Task: estimate the ML-r2SCAN result for CaFe3Ge2 [P63/mmc].
Answer: minimum plasma energy ħω_p 2.61 eV

Q: What does ML-r²SCAN+rVV10 with HSE06 band edges give for interstitial Te in Cd4HgTe5 [R3m] (in the growth that favours it most) (remark: further charges may be stable)?
A: The E_form at the VBM (q = +2) is 1.13 eV.

Task: estimate the ML-r²SCAN + SOC result for NbRbFr₂S₄ [I-42m].
Answer: CB spin splitting 0.0 meV

Q: What does ML-r2SCAN give for Au9InSn2 [P-1]?
A: The B is 106 GPa.

Q: What does ML-r2SCAN give for IrGd₄Si₃ [Pmm2]?
A: The magnitude of the spin polarization at the Fermi level is 11.2 %.

Task: estimate the ML-r2SCAN result for GaRu₂Tb₂ [Cmmm].
Answer: density of states at the Fermi level 0.517 per eV per atom

Q: What does ML-HSE06 + SOC give for an In₀.₁₈₇₅Al₀.₁₂₅Ga₀.₆₈₇₅As/GaP₀.₀₆₂₅As₀.₉₃₇₅ heterostructure, (110) orientation, at the in-plane lattice constant of GaAs?
A: The predicted bandgap of the second layer is 1.35 eV.

Q: What does ML-r2SCAN give for Ga₁₂MgCa₅O₄ [I-4]?
A: The density of states at the Fermi level is 0.156 per eV per atom.

Task: estimate the ML-r²SCAN+rVV10 result for SrIn₄MnSe₈ [R3m].
Answer: formation energy with SOC -0.88 eV/atom

Task: estimate the ML-r2SCAN result for TiZr₂N₂ [C2/m].
Answer: mean ε2 over 800–2500 nm (interband only, no Drude term) 31.7

Task: estimate the ML-r2SCAN result for Ba3TaZnSbO9 [P63/mmc] (at 300 K).
Answer: lattice heat diffusivity 0.96 mm²/s

Q: What does ML-r2SCAN give for AlHf₄B₄ [P-4m2]?
A: The density of states at the Fermi level is 0.304 per eV per atom.